Approximate values: calculated results with some random noise added.

Estimated shift of the electron barrier for As for Ge in plane 5 (site 3, with 2 Ge and 2 Si as neighbours) at a contact of amorphous Ti0.50(Si,Ge)0.50 on Si0.5Ge0.5, sample 22 (approximate r²SCAN (VASP, relaxed, k points: 4, spin orbit: False)): -0.81 eV.
The approximate HSE06 value of the metastable transition level below conduction band (0/-1) for a Mg(Hf) center in baddeleyite-type hafnium oxide is 3.9 eV.
Going by approximate r²SCAN+rVV10 with HSE06 band edges, the conduction offset (film less substrate) for the PrAlO3(01-12)/tetragonal HfO2(100) heterointerface (remark: 4f levels left out) should be about 0.8 eV.
Checked the approximate r2SCAN segregation energy (from the interior of In0.5Ga0.5As) for B in place of Al, Ga or In at the interface of In0.5Al0.5As on In0.5Ga0.5As(001) (1.44×10¹⁴ per cm²) and got about -0.06 eV.
This section concerns gold in iridium at 800 K, whose segregation energy at the deepest site in approximate r2SCAN is about -1.2 eV.
The short answer is that the approximate r²SCAN+rVV10 work of separation for Pnma P2O5(100) on Pm-3m SrZrO3(110) is about 1.38 J/m².
The value we adopt for the approximate HSE06+SOC electron barrier from the first layer into the second of the Al0.5625In0.4375As/Ga0.6875In0.3125P interface, (001) orientation, at the in-plane lattice constant of In0.5Al0.5P is -0.1 eV.
Next is H(i)–Y(Zr) in monoclinic zirconia, where approximate HSE06 puts the metastable transition level below conduction band (-1/-2) at 2.0 eV.
The electron barrier that approximate r²SCAN with hybrid band edges assigns to the single-layer MoS2–Hf0.1Ti0.9O2 interface (remark: a learned potential made the glass; this method failed its lab check) is 0.79 eV.
Our approximate r2SCAN estimate of the transition level above valence band (+2/0) for H(i)–Si(In) in zinc-blende indium phosphide is 0.32 eV.
The approximate r2SCAN data give the unrelaxed work of separation for the Al2O3/crystalline NbN interface, interfacial oxygen 2 nm⁻² (remark: a learned potential made the glass) as about 2.7 J/m².
